At the ML-BEEF-vdW level, CoNiBeP (space group F-43m) shows a predicted band gap of 0.00 eV. At the ML-r²SCAN+rVV10 with HSE06 band edges level, tetragonal BaTiO3(110) on a MnF2(110) substrate shows a valence offset (film less substrate) of -0.30 eV. At the ML-r²SCAN+rVV10 with HSE06 band edges level, Pd(001) on a PbO(001) substrate shows an electron barrier of 0.94 eV. According to ML-HSE06 + SOC, the In0.6875Ga0.3125As0.4375Sb0.5625–InAlSb (In content 25%) heterointerface, pseudomorphic on GaSb(001) (remark: this method failed a lab check) has an electron barrier from the first layer into the second of 1.03 eV. At the ML-r2SCAN level, ordered MgSi0.125Ge0.875As1.5P0.5 (space group P1, no. 1) shows an electron effective mass of 0.34 electron masses. At the ML-r²SCAN+rVV10 level, In(101) on HfGeO4(112) (scheelite structure) (remark: this method failed a lab check) shows a work of separation of 1.27 J/m². According to ML-r²SCAN with HSE06 band edges, a Pt3In/CdTe(001) Schottky junction (remark: this method failed a lab check) has an electron barrier of 0.42 eV. At the ML-r2SCAN level, V2SiSn6C3O16 (space group P321, no. 150) shows a hole mass of 6.3 m_e. According to ML-r²SCAN+rVV10, the NbAu2(10-10)/Co2MnSi(110) interface (remark: this method failed a lab check) has a work of separation of 4.40 J/m². According to ML-HSE06, SrLa3Mg3Zr3AlO16 (space group P-1) has a predicted band gap of 5.70 eV. At the ML-HSE06 level, SiMgTiTaOx glass (Si:Mg:Ti:Ta = 43:31:17:9) (remark: a learned potential made the glass) shows a predicted gap with tail states of 4.55 eV. According to ML-r²SCAN+rVV10, Sn2TeSe (space group Pmc21) (at 300 K) has an isotopically pure lattice thermal conductivity of 1.15 W/(m K).